Estimated by a model fitted to DFT

Calculations on I4/mcm Nb5Si3(100) on Fd-3m ScNi2(100) with ML-estimated r²SCAN+rVV10 yield a work of separation W_sep of 4.11 J/m^2.
Calculations on Fddd TiGe2(111) on I-42d SiO2(110) with ML-estimated r²SCAN+rVV10 (remark: this method failed a lab check: work of separation) yield a work of separation W_sep of 1.43 J/m^2.
With ML-estimated r²SCAN+rVV10, we obtain for Ir(110) on SrF2(110) (remark: this method failed a lab check: work of separation) a work of separation W_sep of 0.71 J/m^2.
Calculations on ScPd3(111) on Bi4Se3(0001) with ML-estimated r²SCAN+rVV10 yield a work of separation W_sep of 1.38 J/m^2.
Calculations on Nb4N5(001) on LaSe(100) with ML-estimated r²SCAN+rVV10 yield a work of separation W_sep of 1.64 J/m^2.
Calculations on Ho2O2Se(0001) on Bi2Te2S(0001) with ML-estimated r²SCAN+rVV10 yield a work of separation W_sep of 0.27 J/m^2.
With ML-estimated r²SCAN+rVV10, we obtain for HfSi(001) on MoP(10-10) a work of separation W_sep of 2.61 J/m^2.
Calculations on SrPd2(111) on Zr(0001) with ML-estimated r²SCAN+rVV10 yield a work of separation W_sep of 2.5 J/m^2.
Calculations on V3Ge(111) on In(101) with ML-estimated r²SCAN+rVV10 yield a work of separation W_sep of 2.75 J/m^2.
Calculations on TiRu(110) on SrPd2(100) with ML-estimated r²SCAN+rVV10 yield a work of separation W_sep of 3.01 J/m^2.
With ML-estimated r²SCAN+rVV10, we obtain for Cu2MgSiSe4(010) on Dy2O2Te(101) a work of separation W_sep of 0.64 J/m^2.
Calculations on Cmcm YGe(001) on Pnma NiGe(011) with ML-estimated r²SCAN+rVV10 yield a work of separation W_sep of 2.11 J/m^2.
With ML-estimated r²SCAN+rVV10, we obtain for BaAg5(10-10) on Te2SO7(010) (remark: this method failed a lab check: work of separation) a work of separation W_sep of 0.77 J/m^2.
With ML-estimated r²SCAN+rVV10, we obtain for the interface between Ca(111) and LaGaO3(120) (orthorhombic perovskite structure) (remark: this method failed a lab check: a work of adhesion's change between two substrates) a work of separation W_sep of 2.08 J/m^2.
With ML-estimated r²SCAN+rVV10, we obtain for Cu6Sn5(100) on AlGaAs2(100) [zincblende (110)] (remark: this method failed a lab check: work of separation) a work of separation W_sep of 1.18 J/m^2.
With ML-estimated r²SCAN+rVV10, we obtain for ScPd3(100) on CuInSe2(101) (remark: this method failed a lab check: work of separation) a work of separation W_sep of 2.08 J/m^2.
With ML-estimated r²SCAN+rVV10, we obtain for Pt5Se4(001) on GaAs(110) (remark: this method failed a lab check: work of separation) a work of separation W_sep of 0.74 J/m^2.
Calculations on NbIr(110) on ZnAl2O4(100) with ML-estimated r²SCAN+rVV10 (remark: this method failed a lab check: work of separation) yield a work of separation W_sep of 3.46 J/m^2.
With ML-estimated r²SCAN+rVV10, we obtain for CuTe(001) on TaTe4(100) a work of separation W_sep of 0.25 J/m^2.
Calculations on P21/m Pt6Si5(001) on Fd-3m Ge(111) with ML-estimated r²SCAN+rVV10 (remark: this method failed a lab check: work of separation) yield a work of separation W_sep of 2.38 J/m^2.
With ML-estimated r²SCAN+rVV10, we obtain for I4/mmm SrO2(001) on F-43m AlP(100) a work of separation W_sep of 1.49 J/m^2.
Calculations on fcc Co(100) on ThCl4(101) with ML-estimated r²SCAN+rVV10 (remark: this method failed a lab check: work of separation) yield a work of separation W_sep of 0.81 J/m^2.
Calculations on Nb3Pt(110) on trigonal SiO2(10-10) with ML-estimated r²SCAN+rVV10 (remark: this method failed a lab check: work of separation) yield a work of separation W_sep of 3.32 J/m^2.
With ML-estimated r²SCAN+rVV10, we obtain for Y2C(0001) on AlTi4N3(0001) a work of separation W_sep of 3.01 J/m^2.
Calculations on MnPt(110) on Yb(111) with ML-estimated r²SCAN+rVV10 yield a work of separation W_sep of 2.81 J/m^2.
Calculations on P4/mmm FePt(101) on P42/nmc ZrO2(101) with ML-estimated r²SCAN+rVV10 (remark: this method failed a lab check: work of separation) yield a work of separation W_sep of 1.24 J/m^2.
Calculations on ZrAl3(001) on ScPd3(111) with ML-estimated r²SCAN+rVV10 yield a work of separation W_sep of 3.64 J/m^2.
With ML-estimated r²SCAN+rVV10, we obtain for Pnma GdGaO3(100) on Fd-3m La2Hf2O7(110) a work of separation W_sep of 1.29 J/m^2.
Calculations on TiC(100) on TmTl(110) with ML-estimated r²SCAN+rVV10 yield a work of separation W_sep of 2.23 J/m^2.
Calculations on Al(100) on KI(100) with ML-estimated r²SCAN+rVV10 (remark: this method failed a lab check: work of separation) yield a work of separation W_sep of 0.27 J/m^2.
Calculations on CaAg(010) on WN(0001) with ML-estimated r²SCAN+rVV10 yield a work of separation W_sep of 3.67 J/m^2.
Calculations on HfIr3(111) on Co2Si(001) with ML-estimated r²SCAN+rVV10 yield a work of separation W_sep of 4.76 J/m^2.